In place of calculations or measurements, all entries below give a machine-learned model's estimate of what the named method would yield. Some random noise has been added.

We report the surrogate r2SCAN work of separation for Au(111) on MoB(112) with 3.5 atoms/nm² of boron where the two meet (remark: not checked against measurements) as about 2.0 J m-2.
Surrogate r2SCAN puts the bulk-to-interface segregation energy for the boron-on-Si substitution placed at the YZn-on-Si(001) interface (remark: an idealized interface) at about -0.7 eV.
Note on Mg on Sr's site next to interstitial Hf in tetragonal SrTiO3 (I4/mcm): binding energy (positive if they attract) (between neutral defects) with surrogate HSE06 is 3.3 eV.
For reference, the surrogate r²SCAN+rVV10 interfacial work of separation (both surfaces relaxed, impurity retained by the one that binds it more strongly) for N-terminated Ta2N(-12-11) coated with In(101), with 8.8 silicon atoms per square nanometre at the boundary (remark: this method has passed no lab check, and failed one on pairs that react) is 1.1 J m-2.
Q: What is the surrogate r²SCAN+rVV10 relaxed work of adhesion for Sn(100) deposited over carbon impurities at 5.9e14 cm⁻² on Hf-terminated HfB2(0001) (remark: this method has passed no lab check, and failed one on pairs that react)? A: about 2.61 J m-2.
Within the surrogate r2SCAN approximation, the bulk-to-interface segregation energy for the Mn_i defect where Cr meets Si(111) (remark: an idealized interface) takes the value -3.09 eV.
For WS2 monolayer containing a single nitrogen adatom and an extra niobium atom on the monolayer as nearest neighbours, we find the surrogate HSE06 complex binding energy (sum of the two neutral formation energies minus that of the neutral pair) to be about 4.90 eV.
In this work, the capture energy (drop in energy on adding one neutral interstitial to the neutral cluster) for interstitial carbon bound to the vacancy-centred TeV cluster in Si (silicon) at the surrogate HSE06 level is 4.2 eV.
For reference, the surrogate HSE06 association energy (energy released on pairing) for neutral defects for the Na_Si-Ta_Si complex in zinc blende Si0.5Ge0.5 (an ordered alloy) is 1.3 eV.
